Neural-network predictions for real and hypothetical materials

Calculations on LaNiRu₃Sb₁₂ (space group R3̄) with ML-r2SCAN yield an energy of formation of -0.39 eV per atom.
Calculations on CsNb3Au4 (space group Pmma) with ML-r2SCAN yield an energy of formation of -0.19 eV per atom.
With ML-r2SCAN+rVV10, we obtain for AgF₆KNaY (space group P2₁/c) an energy of formation of -3.21 eV per atom.
With ML-r2SCAN, we obtain for O₇Sr₃Ta₂ (space group I4/mmm) an energy of formation of -3.08 eV per atom.
Calculations on Ca₈Hf₇S₄₈Sc₁₆Ti (space group R3) with ML-r2SCAN yield an energy of formation of -2.10 eV per atom.
Calculations on AlYZn (space group Pnma) with ML-r2SCAN yield an energy of formation of -0.52 eV per atom.
Calculations on GdMgCoNi3 (space group R3m) with ML-r2SCAN yield an energy of formation of -0.22 eV per atom.
With ML-r2SCAN+rVV10, we obtain for CaH₄N₆OSr (space group R3̄m) an energy of formation of -0.79 eV per atom.
With ML-r2SCAN, we obtain for CMnSi₂WY₂ (space group Cm) an energy of formation of -0.60 eV per atom.
With ML-r2SCAN+rVV10, we obtain for CdSb₄Te₄ (space group P3̄m1) an energy of formation of -0.15 eV per atom.
With ML-r2SCAN, we obtain for BeFe₂N₂Pt₂Ti₃ (space group P4/mmm) an energy of formation of -1.02 eV per atom.
Calculations on SeSnTa₂ (space group P3̄m1) with ML-r2SCAN yield an energy of formation of -0.28 eV per atom.
With ML-HSE06, we obtain for Bi2V6O9 (space group C2/m) an energy of formation of -2.16 eV per atom.
With ML-r2SCAN, we obtain for O₄PaW (space group R3̄m) an energy of formation of -2.94 eV per atom.
Calculations on AuO₅Ru (space group P2₁/c) with ML-r2SCAN+U+rVV10 yield an energy of formation of -0.44 eV per atom.
With ML-r2SCAN, we obtain for Ge₃YZn₄ (space group P321) an energy of formation of -0.22 eV per atom.